Wherever a method is named below, the value is a machine-learned estimate of what it would give, not a calculation or measurement. Some random noise has been added.

ML-estimated r2SCAN puts the interface segregation energy for an interface between TiIr (relaxed from COD 1523519) and Ge(001) containing Ga at a site normally held by Ge (remark: an idealized interface) at about -0.4 eV.
Turning to Si occupying one N site directly beside substitutional Br on the N site in AlN, the ML-estimated HSE06 defect binding energy (pair and separate parts all uncharged, positive means bound) amounts to 3.6 eV.
With ML-estimated HSE06, the pairing energy (isolated neutral defects minus neutral pair, positive if bound) for a single Cu atom replacing Al adjacent to interstitial Na in α-Al2O3 is 6.3 eV.
Based on ML-estimated r2SCAN, the relaxed work of separation (impurity left on the energetically preferred surface) for Zn(0001) deposited over 7.6 atoms of N per square nanometre on B-ended W2B(001) (CuAl2 structure) (remark: not checked against measurements) is estimated at 1.0 J/m2.
Density functional theory with ML-estimated r2SCAN+rVV10 puts the interfacial work of separation (both surfaces relaxed, impurity retained by the one that binds it more strongly) for a layer of Pd(111) on a substrate of rock salt-type BaO(001) with 11.7 C atoms per square nanometre sandwiched between them (remark: this method failed a lab check: a work of adhesion's change between two substrates) at about 1.7 J/m2.
Our ML-estimated r2SCAN estimate of the best-site segregation energy for N at a site normally held by Si at the interface of SiGe(001) with an overlayer of ZrGe (FeB type) (remark: an idealized interface) is about -3.3 eV.
The relaxed work of separation (impurity left on the energetically preferred surface) for Mo(110) on LaScO3(001) (orthorhombic perovskite structure) with Cl at a dose of 7.5e14 cm^-2 between them (remark: this method failed a lab check: a work of adhesion's change between two substrates), according to ML-estimated r2SCAN+rVV10, is 0.5 J/m².
For a defect pair in zinc-blende InP with substitutional As on the P site next to an extra Pd atom between lattice sites, the pair binding energy (neutral charge states, negative if unbound) at the ML-estimated HSE06 level of theory is about 0.0 eV.
